Estimates, from a fitted model

# ML-estimated low-frequency dielectric constant; ML-estimated formation enthalpy [eV/atom]; ML-estimated high-frequency relative permittivity
KV0.999Nb0.001O3: 11.1 -2.4 3.15
Be3H4O10V2: 6.3 -2.2 3.15
LiDyPbO4: 16.9 -2.3 4.42
Mg0.78Fe0.22O [Fm-3m]: 11.2 -2.7 3.41
K15Nd2Sb11Si3: 12.5 -0.58 6.9
Sr2LaTaO6: 29.4 -3.4 4.12
Zn0.75Ba0.25SrMo2O8: 9.6 -2.4 3.61
SbSe3Tl3: 34.2 -0.35 11.0
Mg3Ag2O4: 10.6 -2.1 4.30
Ba3NdNb3O12: 42.9 -3.3 4.47
AlO4V: 8.3 -2.8 3.77
NbCd2GdO6: 27.6 -2.5 4.74
GeMgO8P2: 6.8 -2.5 2.70
ClNaO6Ru: 7.8 -0.76 3.72
Fe3S5Te: 20.6 -0.47 14.8
Bi4Cl2O5: 25.6 -1.3 5.1